These calculated values have been blurred a little, so none is exact

At the approximate HSE06 level, the fluorine-vacancy pair (F_O–Vac_In) in c-In2O3 (remark: the host may rearrange around F_O–v_In(+2); the host may rearrange around v_In(+1)) shows an E_bind (F_O^• + Vac_In^• ⇌ (F_O–Vac_In)^••, > 0 is attractive) of 0.54 eV.
At the approximate HSE06 level, the calcium-tin pair (Ca_Hf–Sn_Hf) in baddeleyite-type HfO2 (remark: some electrons of Ca_Hf–Sn_Hf(-4) may be the host's own) shows an E_bind (Ca_Hf′′ + Sn_Hf′′ ⇌ (Ca_Hf–Sn_Hf)′′′′, > 0 is attractive) of -0.71 eV.
According to approximate HSE06, the arsenic-arsenic pair (As_N–As_N) in GaN has an E_bind (EF at the VBM, > 0 is attractive) of 1.6 eV.
At the approximate HSE06 level, the silver-chlorine pair (Ag_Cd–Cl_Te) in CdTe shows an E_bind (Ag_Cd′ + Cl_Te^• ⇌ (Ag_Cd–Cl_Te)^×, > 0 is attractive) of 0.26 eV.